ML-DFT (r2SCAN) gives Ta2Al5Ni [Pbam] a real permittivity ε′ at 633 nm of 0.

ML-DFT (r2SCAN) gives Hf9Zr6Al15Zn10 [P4/mnc] a real permittivity ε′ at 633 nm of 0.